Surrogate-model predictions

compound & method & remark & interfacial work of separation [J/m^2] \\
\hline
I4/mmm WSi2(001) on Fm-3m KBr(110) & estimated r2SCAN+rVV10 & this method failed a lab check: work of separation & 0.4 \\
P63/mmc Hf3Al3C5(0001) on I4/mcm Ta2Ni(110) & estimated r2SCAN+rVV10 & - & 3.9 \\
PrH2(110) grown on SrTiO3(110) & estimated r2SCAN+rVV10 & this method failed a lab check: work of separation & 2 \\
BiTi8O7(010) grown on NdRhO3(001) & estimated r2SCAN+rVV10 & this method failed a lab check: work of separation & 3 \\
Fm-3m Al(110) on C2/c LaNbO4(110) & estimated r2SCAN+rVV10 & this method failed a lab check: work of separation & 0.8 \\
PtS(101) grown on trigonal GeO2(10-11) & estimated r2SCAN+rVV10 & - & 1.3 \\
Cu3Au(111)/Ta2O5(100) (B-type pentoxide type) stack & estimated r2SCAN+rVV10 & this method failed a lab check: a work of adhesion's change between two substrates & 1.1 \\
VIr3(100) grown on hexagonal NbN(10-12) & estimated r2SCAN+rVV10 & - & 5 \\
Ti3SiC2(10-12) grown on AgGaSe2(101) & estimated r2SCAN+rVV10 & this method failed a lab check: work of separation & 1.5 \\
BaSb2O6(11-20) grown on SrAl4O7(100) & estimated r2SCAN+rVV10 & - & 1.6 \\
Fm-3m InTe(111) on Cmcm CaTi2O4(001) & estimated r2SCAN+rVV10 & - & 1.4 \\
HfN(100) grown on RuSi(110) & estimated r2SCAN+rVV10 & this method failed a lab check: work of separation & 2.8 \\
R-3m B6O(01-12) on Cmcm Ta3N5(110) & estimated r2SCAN+rVV10 & - & 2.2 \\
Fd-3m LiGa(111) on Immm V3B4(110) & estimated r2SCAN+rVV10 & - & 2.3 \\
TiAlN2(001) [rock salt (100)] grown on MgIn2S4(100) & estimated r2SCAN+rVV10 & this method failed a lab check: work of separation & 1.3 \\
Pm-3m MgPd(110) on Fm-3m Li2Te(111) & estimated r2SCAN+rVV10 & this method failed a lab check: work of separation & 0.7 \\
BAs(110) grown on LaInO3(001) & estimated r2SCAN+rVV10 & - & 2.1 \\
Pd(001)/Nb2O5(111) (B-type pentoxide type) stack & estimated r2SCAN+rVV10 & this method failed a lab check: a work of adhesion's change between two substrates & 1.1 \\
Ti3Se4(10-10) grown on BaAg5(11-21) & estimated r2SCAN+rVV10 & - & 1.1 \\
MgAu(111) grown on Ru5Si3(110) & estimated r2SCAN+rVV10 & - & 2.9 \\
Ti(0001)/YAlO3(010) (orthorhombic perovskite type) stack & estimated r2SCAN+rVV10 & this method failed a lab check: a work of adhesion's change between two substrates & 3.4 \\
Ti(0001)/GaPO4(01−12) (berlinite type) stack & estimated r2SCAN+rVV10 & this method failed a lab check: a work of adhesion's change between two substrates & 2.7 \\
Fm-3m Co2FeAl(110) on Cmcm Hf3AlN(001) & estimated r2SCAN+rVV10 & - & 3.7 \\
1T'-MoTe2(001) grown on Ca3GeO(121) & estimated r2SCAN+rVV10 & this method failed a lab check: work of separation & 0.8 \\
I4/mmm ZrH2(112) on P2/c ZnWO4(010) & estimated r2SCAN+rVV10 & this method failed a lab check: work of separation & 1.6 \\
YP(100) grown on CdP2(100) & estimated r2SCAN+rVV10 & this method failed a lab check: work of separation & 0.7 \\
LaBO3(101) grown on SrO2(001) & estimated r2SCAN+rVV10 & - & 0.6 \\
AgMg(110)/SrO(110) (rock salt type) stack & estimated r2SCAN+rVV10 & this method failed a lab check: a work of adhesion's change between two substrates & 1.4 \\
I4/mmm TiH2(101) on Im-3m Ta(100) & estimated r2SCAN+rVV10 & - & 3.3 \\
Pm-3m YAg(100) on Fm-3m Al(110) & estimated r2SCAN+rVV10 & - & 2.6 \\
TbHg(111) grown on Si(100) & estimated r2SCAN+rVV10 & this method failed a lab check: work of separation & 2.7 \\
La(001) on Al-ended Nb2AlC(0001) (211 MAX structure) & estimated r2SCAN+rVV10 & this method has passed no lab check, and failed one on pairs that react & 2.3 \\